Estimated by a model fitted to DFT

At the estimated r2SCAN level, Sc_Ni–V_Ni pair in Ni (Fm-3m) (fcc) shows a hopping barrier for long-range diffusion of 1.36 eV.

According to ML-HSE06, Sr on Zr's site next to interstitial Cu in HfZrO4 (Pc) (an ordered alloy) (remark: shallow levels aren't counted) has an energy of the +2/+1 transition above the valence band top of 0.8 eV.